Surrogate-model predictions

monoclinic HfO2 (P21/c), La in place of one Hf atom paired with a Cr interstitial | ML-predicted HSE06 | binding energy (positive if they attract) (Fermi level at the conduction band's bottom) -0.05 eV
3C-SiC, Se_C substitutional defect directly beside one F atom in place of a host Si atom | ML-estimated HSE06 | binding energy with pair and constituents neutral 3.58 eV
monoclinic ZrO2 (P21/c), Al on Zr's site next to Zn on Zr's site | ML-predicted HSE06 | binding energy (positive if they attract) (Al_Zr(0) + Zn_Zr(0) → Al_Zr–Zn_Zr(0)) 1.29 eV